Machine-learning estimates for real and hypothetical materials (not first-principles results).

Calculations on O24P6Si5Sr (#1) with ML-r2SCAN+U yield a C66 of 49.3 GPa.
With ML-r2SCAN+rVV10, we obtain for Ba6IrO2 (#15) a C66 of 4.3 GPa.
With ML-r2SCAN meta-GGA, we obtain for MgYAl (Amm2) a C66 of 51.9 GPa.
Calculations on F7PaRb2 (#15) with ML-r2SCAN meta-GGA yield a C66 of 14.1 GPa.